Machine-learning estimates, not calculations

LiAlO2(100) (γ-LiAlO2 structure) with an Al3Sc(111) overlayer; ML-estimated r2SCAN+rVV10 (remark: this method failed a lab check: a work of adhesion's change between two substrates); interfacial cleavage energy: 0.78 J/m2
VIr3(110)/TaRuSb(110); ML-estimated r2SCAN+rVV10 (remark: this method failed a lab check: work of separation); work of separation (WoS): 4.22 J/m2
CrB4(101)/Sc2S3(001); ML-estimated r2SCAN+rVV10 (remark: this method failed a lab check: work of separation); work of separation (WoS): 1.25 J/m2
YCu5(11-21)/Ta2GaC(0001); ML-estimated r2SCAN+rVV10; work of separation (WoS): 4.04 J/m2
NdMg2(111)/rhombohedral MoS2(0001); ML-estimated r2SCAN+rVV10 (remark: this method failed a lab check: work of separation); work of separation (WoS): 1.29 J/m2
Pa(101)/RuAl2(111); ML-estimated r2SCAN+rVV10 (remark: this method failed a lab check: work of separation); work of separation (WoS): 3.14 J/m2
LaPO4(001) (monazite structure) with a TiN(001) overlayer; ML-estimated r2SCAN+rVV10 (remark: this method failed a lab check: a work of adhesion's change between two substrates); interfacial cleavage energy: 0.88 J/m2
tetragonal HfO2(101)/Pr2O2Se(0001); ML-estimated r2SCAN+rVV10; work of separation (WoS): 1.61 J/m2